Estimates, from a fitted model

ML-estimated forbidden gap [eV]:
BiSbO₃, 2.83
Zn0.94Mg0.06F2, 8.14
Ba₂TaAs₀.₀₃N₂.₉₇, 2.08
Si₀.₈Ge₀.₂Se₂, 2.27
LiTcO4 (I41/a), 3.27
Cs3CdAs3S10, 2.38
YZn8CuSb7, 0.44
Rb2Zn3Ge2S8, 3.30
Ga₀.₃In₁.₇Se₃, 1.92
Ce₂SeO₂, 2.27
Co(ClO₃)₂, 4.61
Cd₀.₀₅In₀.₈Te₀.₂As₀.₉₅, 0.68
K₆Ta₁.₂₆Nb₂.₇₄S₂₅, 1.96
Mg₀.₃O₁₉Re₄Sr₆.₇, 1.65
TmRbSe₂, 3.19
Al2GeLi2S6, 3.83
P₂H₁₇.₉₉F₀.₀₁WC₆Cl₄, 3.16
Yb₂TiS₅, 1.17
CoPtC₄O₄, 3.06
Na₂LuO₄, 3.98
Si₀.₂Ge₀.₈O₂ (P3₂21), 5.93
H₆Ir₄Se₄ (P2₁/c), 1.27
IrN₂Cl₆F₈, 2.37
LuRu₀.₈Mo₀.₂O₄, 1.00